Surrogate-model predictions

Calculations on P63/mmc MnAs(10-10) on I4/mcm TiSb2(112) with estimated r2SCAN+rVV10 yield an interface separation energy of 1.58 J/m². Calculations on rhombohedral KYS2(0001) on a tetragonal HfO2(100) substrate with estimated r2SCAN+rVV10 yield an interface separation energy of 0.3 J/m². Calculations on cubic ScSb(100) on an orthorhombic Ba5Sb4(100) substrate with estimated r2SCAN+rVV10 (remark: this method failed a lab check: work of separation) yield an interface separation energy of 0.79 J/m². With estimated r2SCAN+rVV10, we obtain for cubic BaSnO3(100) on a cubic Ag2O(100) substrate an interface separation energy of 1.86 J/m². With estimated r2SCAN+rVV10, we obtain for hexagonal FeSn(0001) on a hexagonal BeO(10-10) substrate (remark: this method failed a lab check: work of separation) an interface separation energy of 1.22 J/m². Calculations on Pm-3m CsBr(110) on Ama2 Sr2GeSe4(100) with estimated r2SCAN+rVV10 yield an interface separation energy of 0.5 J/m². With estimated r2SCAN+rVV10, we obtain for cubic ErMg(100) on a rhombohedral Ni3C(11-23) substrate an interface separation energy of 4.02 J/m². With estimated r2SCAN+rVV10, we obtain for cubic Li(110) on a hexagonal ZrB2(11-20) substrate an interface separation energy of 2.47 J/m². With estimated r2SCAN+rVV10, we obtain for hexagonal Tl(10-11) on a hexagonal K3Bi(0001) substrate (remark: this method failed a lab check: work of separation) an interface separation energy of 0.56 J/m². With estimated r2SCAN+rVV10, we obtain for hexagonal LaCu2(10-11) on a tetragonal Ba2ZnN2(001) substrate (remark: this method failed a lab check: work of separation) an interface separation energy of 1.23 J/m². With estimated r2SCAN+rVV10, we obtain for cubic Cu(111) on a monoclinic HfS3(001) substrate (remark: this method failed a lab check: work of separation) an interface separation energy of 1.12 J/m². Calculations on Cmc21 BaMgF4(010) on Fm-3m Li2Se(110) with estimated r2SCAN+rVV10 yield an interface separation energy of 0.88 J/m². Calculations on the Cu(001)/SrO(110) (rock salt type) interface with estimated r2SCAN+rVV10 (remark: this method failed a lab check: a work of adhesion's change between two substrates) yield a work of interfacial separation per unit area of 1.38 J/m². Calculations on Cmcm CrB(010) on P-6m2 LiPd(10-10) with estimated r2SCAN+rVV10 yield an interface separation energy of 3.39 J/m². Calculations on tetragonal Sm2O2Te(103) on a cubic SrF2(110) substrate with estimated r2SCAN+rVV10 yield an interface separation energy of 0.84 J/m². With estimated r2SCAN+rVV10, we obtain for the CuZn(110)/AlF3(10−10) (rhombohedral trifluoride type) interface (remark: this method failed a lab check: a work of adhesion's change between two substrates) a work of interfacial separation per unit area of 0.22 J/m².